Surrogate-model predictions

According to ML-estimated hybrid DFT (HSE06), germanium substituting for aluminum complexed with tin substituting for aluminum in wurtzite AlN (P6_3mc) (remark: shallow levels aren't counted) has a (0/2+) transition level above the valence band of 3.91 eV.
At the ML-hybrid DFT (HSE06) level, Li on Hf's site next to a vacancy of O in monoclinic HfO2 (P21/c) (remark: shallow levels aren't counted) shows a (-/+) transition level above the valence band of 1.32 eV.